Ac5Mo2O12 (space group Pmn21, no. 31) by ML-r2SCAN+U and HSE06 → maximum piezoelectric coupling k² for the thickness mode 0.2 %
SrMgZn3PF7 (space group P1, no. 1) by ML-r2SCAN → maximum piezoelectric coupling k² for the thickness mode 4.7 %
Hg2GeSiP4 (space group I-4) by ML-r2SCAN → maximum piezoelectric coupling k² for the thickness mode 0.1 %
CaLaAsSe (space group R3m, no. 160) by ML-r2SCAN+rVV10 and r2SCAN → maximum piezoelectric coupling k² for the thickness mode 0.2 %
Na3Sr3GaAs4 (space group P63mc, no. 186) by ML-r2SCAN+rVV10 and r2SCAN → maximum piezoelectric coupling k² for the thickness mode 1.4 %
Ag2BeGeS4 (space group I-42m, no. 121) by ML-r2SCAN → maximum piezoelectric coupling k² for the thickness mode 0.3 %
ScInTeSe (space group R3m) by ML-r2SCAN+rVV10 and r2SCAN → maximum piezoelectric coupling k² for the thickness mode 9.0 %
Lu4MnSe3S3O (space group Cmm2, no. 35) by ML-r2SCAN and HSE06 → maximum piezoelectric coupling k² for the thickness mode 1.0 %
LiBSeS (space group Cc, no. 9) by ML-r2SCAN+rVV10 and r2SCAN → maximum piezoelectric coupling k² for the thickness mode 1.4 %
Cu2MnSiS4 (space group I-42m, no. 121) by ML-r2SCAN and PBEsol+U → maximum piezoelectric coupling k² for the thickness mode 0.4 %
SnHAsO3 (space group Cc, no. 9) by ML-r2SCAN+rVV10 and r2SCAN → maximum piezoelectric coupling k² for the thickness mode 17.2 %
Y5Mo2S12 (space group Pmn21) by ML-r2SCAN+U and HSE06 → maximum piezoelectric coupling k² for the thickness mode 0.7 %
Sr2ScGaS5 (space group Cmc21, no. 36) by ML-r2SCAN → maximum piezoelectric coupling k² for the thickness mode 0.3 %
NdPdSbO6 (space group P312) by ML-r2SCAN → maximum piezoelectric coupling k² for the thickness mode 0.5 %
As2TePo2 (space group R3m, no. 160) by ML-r2SCAN+rVV10 and r2SCAN → maximum piezoelectric coupling k² for the thickness mode 6.6 %
Cs3SnF7 (space group Cm, no. 8) by ML-r2SCAN → maximum piezoelectric coupling k² for the thickness mode 0.7 %
SrZnPdF6 (space group Ima2, no. 46) by ML-r2SCAN+U and HSE06 → maximum piezoelectric coupling k² for the thickness mode 0.7 %
TiMn2SnO6 (space group R3) by ML-r2SCAN+U and HSE06 → maximum piezoelectric coupling k² for the thickness mode 4.2 %
SrZnOTe (space group P63mc, no. 186) by ML-r2SCAN → maximum piezoelectric coupling k² for the thickness mode 1.6 %
AgGa5Te4Se4 (space group P-42m, no. 111) by ML-r2SCAN+rVV10 and r2SCAN → maximum piezoelectric coupling k² for the thickness mode 0.2 %
Lu4ZnCdO8 (space group P4122, no. 91) by ML-r2SCAN → maximum piezoelectric coupling k² for the thickness mode 0.0 %
Ga2SbAs (space group P-4m2, no. 115) by ML-r2SCAN+rVV10 and r2SCAN → maximum piezoelectric coupling k² for the thickness mode 0.5 %
AcZn3Bi2F21 (space group P-6c2) by ML-r2SCAN+rVV10 and r2SCAN → maximum piezoelectric coupling k² for the thickness mode 0.5 %
Tm4O4Se3 (space group Amm2, no. 38) by ML-r2SCAN → maximum piezoelectric coupling k² for the thickness mode 5.1 %